Output of a DFT surrogate for possibly hypothetical materials (not first-principles results)

[ML-r2SCAN meta-GGA] Ba3Ca7Zn4 (C2/m): minimum plasma energy ħω_p = 1.62 eV
[ML-r2SCAN meta-GGA] rhombohedral Mg₂PdSb₃ (magnesium palladium antimonide) (R3̄): −ε1/ε2 at 633 nm = 0.36
[ML-r2SCAN+rVV10 and r2SCAN] tetragonal In₂Te₅ (indium telluride) (I4/m): hole polaron binding energy = 13.3 meV
[ML-r2SCAN meta-GGA] monoclinic InGe₇ (indium germanide) (P2₁): centroid of the phonon DOS = 164 cm⁻¹